ML estimates for known or invented materials (not simulated directly).

We ran ML-DFT (r2SCAN) on amorphous In71Mg25W4 oxide (remark: a learned potential made the glass) and found that its static relative permittivity is 15.6.
We ran ML-DFT (r2SCAN) on amorphous Si67P33 oxide (remark: a learned potential made the glass) and found that its static relative permittivity is 4.17.
We ran ML-DFT (r2SCAN) on amorphous Ge44Se41Te15 (remark: a learned potential made the glass) and found that its static relative permittivity is 19.4.
We ran ML-DFT (r2SCAN) on a-Nb-B-Ca-O (cation ratio Nb:B:Ca = 64:28:8) (remark: a learned potential made the glass) and found that its static relative permittivity is 16.3.
We ran ML-DFT (r2SCAN) on a-Te-Ge-As-Se (27 at.% Ge, 22 at.% As and 13 at.% Se, balance Te) (remark: a learned potential made the glass) and found that its static relative permittivity is 18.9.
When a-Al29.5Si9.3O57.5N3.7 is calculated with ML-DFT (r2SCAN) (remark: a learned potential made the glass), the static relative permittivity is 7.6.
When amorphous Sn50Ga37Zn13 oxide is calculated with ML-DFT (r2SCAN) (remark: a learned potential made the glass), the static relative permittivity is 13.7.
When a-Ca22.1Si17.9B7.1O21.7N31.2 is calculated with ML-DFT (r2SCAN) (remark: a learned potential made the glass), the static relative permittivity is 11.2.
When amorphous Mo85Zn15 oxide is calculated with ML-DFT (r2SCAN) (remark: a learned potential made the glass), the static relative permittivity is 12.5.
We ran ML-DFT (r2SCAN) on a-(Sn0.74Si0.17Hf0.09)O2 (remark: a learned potential made the glass) and found that its static relative permittivity is 13.1.
When a-Al-Zr-P-O (cation ratio Al:Zr:P = 68:26:6) is calculated with ML-DFT (r2SCAN) (remark: a learned potential made the glass), the static relative permittivity is 11.6.
When a-Ge-Pb-O (cation ratio Ge:Pb = 56:44) is calculated with ML-DFT (r2SCAN) (remark: a learned potential made the glass), the static relative permittivity is 13.5.
We ran ML-DFT (r2SCAN) on a-Si:H (9 at.% H, 1.936 g/cc) (remark: a learned potential made the glass) and found that its static relative permittivity is 13.3.
We ran ML-DFT (r2SCAN) on a-IGTO (In:Sn:Ga = 46:36:18) (remark: a learned potential made the glass) and found that its static relative permittivity is 15.0.
When amorphous Si17Ge9Se74 is calculated with ML-DFT (r2SCAN) (remark: a learned potential made the glass), the static relative permittivity is 6.50.
When a-W-La-O (cation ratio W:La = 60:40) is calculated with ML-DFT (r2SCAN) (remark: a learned potential made the glass), the static relative permittivity is 13.8.
When a-Zn-Ga-Zr-O (cation ratio Zn:Ga:Zr = 46:40:14) is calculated with ML-DFT (r2SCAN) (remark: a learned potential made the glass), the static relative permittivity is 14.0.
We ran ML-DFT (r2SCAN) on a-Te-Se-Ge-Si (28 at.% Se, 19 at.% Ge and 15 at.% Si, balance Te) (remark: a learned potential made the glass) and found that its static relative permittivity is 12.6.
We ran ML-DFT (r2SCAN) on a-Se-As (14 at.% As, balance Se) (remark: a learned potential made the glass) and found that its static relative permittivity is 9.1.
When a-La-H-O (25 at.% H and 4 at.% O, balance La, 2.153 g/cc) is calculated with ML-DFT (r2SCAN) (remark: a learned potential made the glass), the static relative permittivity is 17.3.
When a-Ba-Hf-O (cation ratio Ba:Hf = 52:48) is calculated with ML-DFT (r2SCAN) (remark: a learned potential made the glass), the static relative permittivity is 15.3.
When amorphous Ge31As30Sn28Hf11 oxide is calculated with ML-DFT (r2SCAN) (remark: a learned potential made the glass), the static relative permittivity is 10.0.
We ran ML-DFT (r2SCAN) on a-Si17.1B16.3Ca6.4O50.6N9.6 (remark: a learned potential made the glass) and found that its static relative permittivity is 5.83.
When a-Te-Si-Sb-Zn (17 at.% Si, 7 at.% Sb and 4 at.% Zn, balance Te) is calculated with ML-DFT (r2SCAN) (remark: a learned potential made the glass), the static relative permittivity is 19.1.